Values estimated by a neural network

Calculations on Mg₂NbP₃ (No. 15) with ML-r2SCAN + SOC yield a k-linear spin-splitting coefficient of the valence band of 0.000 eV Å.

With ML-r2SCAN + SOC, we obtain for Rb2CeY4OsI2Cl8 (P-1) a k-linear spin-splitting coefficient of the valence band of 0.000 eV Å.

With ML-r2SCAN + SOC, we obtain for RbLiZnSe₂ (No. 9) a k-linear spin-splitting coefficient of the valence band of 0.103 eV Å.

With ML-r2SCAN + SOC, we obtain for Ca4Sn3O10 (I4/mmm) a k-linear spin-splitting coefficient of the valence band of 0.000 eV Å.

Calculations on KScBr4 (C2/c) with ML-r2SCAN + SOC yield a k-linear spin-splitting coefficient of the valence band of 0.000 eV Å.

With ML-r2SCAN + SOC, we obtain for Y(OH)S (No. 11) a k-linear spin-splitting coefficient of the valence band of 0.000 eV Å.

Calculations on Ba₂Sr₄P₆O₂₁ (No. 15) with ML-r2SCAN + SOC yield a k-linear spin-splitting coefficient of the valence band of 0.000 eV Å.

With ML-r2SCAN + SOC, we obtain for Ca₂SnO₄ (No. 64) a k-linear spin-splitting coefficient of the valence band of 0.000 eV Å.

Calculations on CaZn2(PO4)2 (P-1) with ML-r2SCAN + SOC yield a k-linear spin-splitting coefficient of the valence band of 0.000 eV Å.

With ML-r2SCAN + SOC, we obtain for KNb₃O₈ (No. 147) a k-linear spin-splitting coefficient of the valence band of 0.000 eV Å.

With ML-r2SCAN + SOC, we obtain for B7H4Cl2F2 (P-1) a k-linear spin-splitting coefficient of the valence band of 0.000 eV Å.

Calculations on SrP2S4 (P21/c) with ML-r2SCAN + SOC yield a k-linear spin-splitting coefficient of the valence band of 0.000 eV Å.

With ML-r2SCAN + SOC, we obtain for KSr₂Ca₅YBr₁₈ (No. 166) a k-linear spin-splitting coefficient of the valence band of 0.000 eV Å.

With ML-r2SCAN + SOC, we obtain for Na4RhF7 (C2/m) a k-linear spin-splitting coefficient of the valence band of 0.000 eV Å.

With ML-r2SCAN + SOC, we obtain for C16H14Cl2Te (P21/m) a k-linear spin-splitting coefficient of the valence band of 0.000 eV Å.

Calculations on NaAcS₂ (No. 166) with ML-r2SCAN + SOC yield a k-linear spin-splitting coefficient of the valence band of 0.000 eV Å.

Calculations on C₁₄H₁₈As₂S₆ (No. 2) with ML-r2SCAN + SOC yield a k-linear spin-splitting coefficient of the valence band of 0.000 eV Å.

Calculations on Mg₇Ta₂Mn₃N₁₂ (No. 74) with ML-r2SCAN + SOC yield a k-linear spin-splitting coefficient of the valence band of 0.000 eV Å.

Calculations on SrH2 (P63/mmc) with ML-r2SCAN + SOC yield a k-linear spin-splitting coefficient of the valence band of 0.000 eV Å.

Calculations on CaAg₂SiSe₃S (No. 5) with ML-r2SCAN + SOC yield a k-linear spin-splitting coefficient of the valence band of 0.086 eV Å.

Calculations on IrTe₈Br₅ (No. 2) with ML-r2SCAN + SOC yield a k-linear spin-splitting coefficient of the valence band of 0.000 eV Å.

With ML-r2SCAN + SOC, we obtain for Cs₂K₃SrBi₃ (No. 156) a k-linear spin-splitting coefficient of the valence band of 0.191 eV Å.

With ML-r2SCAN + SOC, we obtain for Cs₄Rb₃AgI₃Br₈ (No. 5) a k-linear spin-splitting coefficient of the valence band of 0.120 eV Å.

Calculations on Cs₂CaCl₃Br (No. 71) with ML-r2SCAN + SOC yield a k-linear spin-splitting coefficient of the valence band of 0.000 eV Å.